Surrogate-model predictions

- GeO2, mobile interstitial W in the 0 charge state, α-quartz: estimated r2SCAN activation energy for migration 1.54 eV
- ZrN, vacancy-mediated Ga_N (V_N partner), rock-salt: ML-predicted r2SCAN migration barrier 3.89 eV
- In2O3 (Ia-3), tin migration by the interstitial mechanism, bixbyite, charge +2: ML-r2SCAN hopping barrier for long-range diffusion 1.42 eV
- W (Im-3m), Mn_W–V_W pair, bcc: ML-predicted r2SCAN migration energy 1.94 eV
- GaSb (F-43m), Co migration by the interstitial mechanism, zinc-blende, charge +1: ML-estimated r2SCAN migration barrier 0.45 eV
- WS2, F_i carrying total charge +1, bulk 2H: surrogate HSE06 rate-limiting migration barrier 1.65 eV
- zinc-blende InP, -2 state of diffusing S interstitials: estimated r2SCAN hopping barrier for long-range diffusion 1.12 eV
- SnO, Mo in interstitial configuration, q = +4, tetragonal: surrogate r2SCAN diffusion barrier 1.25 eV
- Si (Fd-3m), migration of interstitial Pd, diamond-cubic, charge +2: estimated HSE06 activation energy for migration 0.7 eV
- Cu2O (Pn-3m), Fe(i) with charge +2, cuprite: ML-predicted r2SCAN migration barrier 0.56 eV
- zinc-blende ZnSe, Mn(i) in charge state +1: ML-r2SCAN long-range migration barrier 0.65 eV
- hcp Ti, O_Ti–V_Ti pair: ML-predicted r2SCAN migration energy 1.31 eV
- θ-Al2O3, interstitially diffusing Pd in charge state +1: estimated r2SCAN migration enthalpy 0.36 eV
- ZrO2, Mn interstitial in the +1 charge state, tetragonal: surrogate r2SCAN long-range migration barrier 1.9 eV
- LaAlO3, Sn interstitial in charge state 0, rhombohedral: ML-predicted HSE06 migration enthalpy 1.03 eV
- fluorite-type NiSi2, substitutional In on the Si sublattice diffusing with a Si vacancy: estimated r2SCAN migration energy 1.98 eV
- fluorite CaF2, Sn interstitial in charge state +2: estimated r2SCAN rate-limiting migration barrier 1.84 eV
- YOF, La atom at an interstitial site with charge +3, rhombohedral: ML-HSE06 migration barrier 2.43 eV
- β-Ga2O3, interstitial C atoms in the -2 charge state: surrogate HSE06 kinetic barrier to long-range diffusion 1.54 eV
- WSe2 (P63/mmc), migration of interstitial B, bulk 2H, charge +1: surrogate r2SCAN migration energy 1.13 eV
- AlN, interstitially diffusing Ti, q = +1, wurtzite: ML-predicted HSE06 energy barrier for diffusion (excluding formation) 2.17 eV
- Pt (Fm-3m), Lu_Pt bound to a nearest-neighbour Pt vacancy, fcc: ML-predicted r2SCAN rate-limiting migration barrier 1.85 eV
- LiTaO3 (R3c), interstitial Ru atoms [+4], rhombohedral: surrogate r2SCAN migration barrier 3.14 eV
- Si3N4 (P63/m), vanadium migration by the interstitial mechanism, β-phase, charge +3: ML-estimated HSE migration barrier 0.74 eV